Estimated by a model fitted to DFT

3C-SiC in F-43m, Cr on C's site next to interstitial Si
functional: ML-DFT-HSE06
E_bind (positive = bound) for (Cr_{C}–Si_{i})[4+] formed from Cr_{C}[2+] + Si_{i}[2+]: -1.17 eV

alpha-Al2O3, Fe_{Al}–Mg_{Al} pair
functional: estimated DFT-HSE06
E_bind (positive = bound) for (Fe_{Al}–Mg_{Al})[2+] formed from Fe_{Al}[2+] + Mg_{Al}[0]: 0.43 eV